Rough figures, taken from calculations and perturbed at random

rutile SnO2 (P42/mnm), Ga on Sn's site next to a vacancy of O; approximate HSE06; E_b (positive if bound) for (Ga_Sn–V_O)• formed from Ga_Sn′ + V_O••: 2 eV
wurtzite AlN, N vacancy paired with Ga on the Al site (VN–GaAl); approximate HSE06; acceptor ionization energy (0/-1): 4.83 eV
monoclinic HfO2, F interstitial defect paired with Al on the Hf site (F_i–Al_Hf); approximate HSE06 (remark: Al_Hf–F_i(0) can rearrange into a lower defect; Al_Hf–F_i can rearrange into a lower defect); trap level E_t − E_v (0/-2): 1.98 eV
4H-SiC, C self-interstitial paired with vanadium on the Si site; approximate HSE06; E_b (positive if bound) for (vanadium_Si–C_i)′ formed from vanadium_Si′ + C_i×: 2.15 eV
wurtzite ZnO, N on the O site paired with Ag on the Zn site (NO–AgZn); approximate HSE06; trap depth E_c − E_t (+2/0): 1.56 eV
zincblende GaP (F-43m, cubic), Te on the P site paired with Te on the P site (TeP–TeP); approximate HSE06 (remark: the host may rearrange around Te_P–Te_P(0)); E_b (positive if bound) for neutral pair from neutral constituents: 0.68 eV
α-quartz SiO2 (P3_221, trigonal), Zr on the Si site (ZrSi); approximate HSE06; acceptor ionization energy (0/-1): 7.43 eV
θ-Al2O3 (C2/m, monoclinic), Al vacancy paired with N on the O site (VAl–NO); approximate HSE06 (remark: N_O–v_Al can rearrange into a lower defect); trap level E_t − E_v (0/-2): 2.03 eV
tetragonal HfSiO4 (I4_1/amd, tetragonal), Ti on the Hf site paired with P on the Si site (TiHf–PSi); approximate HSE06; trap level E_t − E_v (-2/-3): 6.5 eV
wurtzite GaN (P6_3mc, hexagonal), B on the Ga site paired with As on the N site (BGa–AsN); approximate HSE06; trap depth E_c − E_t (+2/+1): 2.89 eV
2H-MoS2 (P63/mmc), N on S's site next to a vacancy of Mo; approximate HSE06 (remark: N_S–v_Mo(-1) can rearrange into a lower defect; N_S–v_Mo can rearrange into a lower defect); acceptor ionization energy (0/-1): 0.42 eV
2H-WSe2, N on the Se site paired with Mo on the W site (NSe–MoW); approximate HSE06; acceptor ionization energy (0/-1): 0.38 eV
bixbyite In2O3, Mg on the In site paired with F on the O site (MgIn–FO); approximate HSE06; trap level E_t − E_v (+1/0): 0.66 eV
h-BN (P6_3/mmc, hexagonal), H interstitial defect paired with Be on the B site (H_i–Be_B); approximate HSE06; trap level E_t − E_v (0/-2): 4.18 eV
cubic Ag (Fm-3m, cubic), N hopping between interstitial positions, fcc; approximate r²SCAN; migration barrier in all three dimensions: 0.83 eV
C (Fd-3m), Si on C's site next to Si on C's site; approximate HSE06; donor ionization energy (+1/0): 4.9 eV